# Predictions of a model fitted to DFT for known or invented materials (not simulated directly)

| Compound | Symmetry | Theory | Conduction-band effective mass [m₀] |
|---|---|---|---|
| ScAg2LuO4 | P-3m1 | ML-r²SCAN | 0.63 |
| NiEuCaO2I2 | I4mm | ML-r2SCAN+U | 2.28 |
| NiKPS4 | I4/mcm | ML-r2SCAN+rVV10 | 1.01 |
| LiHgMo12C2Cl36 | P1 | ML-r2SCAN+U | 26.0 |
| SrBeI4 | I41/amd | ML-r2SCAN+rVV10 | 0.80 |
| OsRbO4 | P2_1/c | ML-r²SCAN | 13.3 |
| InY3Cs2Ge3S12 | P1 | ML-r2SCAN+rVV10 | 1.86 |
| Gd16O23 | P1 | ML-r²SCAN | 0.87 |